# Output of a DFT surrogate for known or invented materials (not calculations)

Calculations on Ce$_3$NpMo$_2$Cl$_4$O$_8$ (Cm) with ML-r²SCAN+U yield a conduction-band effective mass of 14.9 m₀.